Approximate values from a learned model for possibly hypothetical materials (not simulated directly)

Task: estimate the ML-r2SCAN+rVV10 result for Cd5Ni3Bi5Pd2 (space group P-42m).
Answer: estimated bandgap energy 0.00 eV

Task: estimate the ML-r²SCAN result for amorphous B44Sn42Si14 oxide (remark: a learned potential made the glass).
Answer: static relative permittivity εr 8.1

Q: What does ML-r²SCAN give for TaCrGe (space group Pnma)?
A: The bare plasma frequency ωpl is 1.87 eV.

Task: estimate the ML-r²SCAN result for V3Si on amorphous ZrO2 (remark: a learned potential made the glass; this method failed a lab check).
Answer: effective work function 4.01 eV

Q: What does ML-r2SCAN with HSE06 band edges give for the H_i defect in C10H13N3O3 (space group P21) (defect formation energy minimized over growth conditions) (remark: further charges may be stable)?
A: The defect formation energy at mid-gap is 1.35 eV.

Task: estimate the ML-r2SCAN+rVV10 result for bilayer CrAgP2S6 (remark: this method failed a lab check).
Answer: separation work 0.252 J m⁻²

Task: estimate the ML-r2SCAN+rVV10 with HSE06 band edges result for monolayer HfS2 on Rh(100) (remark: this method failed a lab check).
Answer: electron Schottky barrier 0.60 eV

Task: estimate the ML-r2SCAN with HSE06's shift result for amorphous Ti81Ni19 oxide (remark: a learned potential made the glass; this method failed a lab check).
Answer: estimated Tauc gap 3.93 eV